SnGe3Si (space group Cm) by ML-r²SCAN+SOC -> r2SCAN gap with the coupling 0.4 eV
YAg2 intermetallic (space group Imma) by ML-DFT-r2SCAN -> interband ε2 (1 eV) 39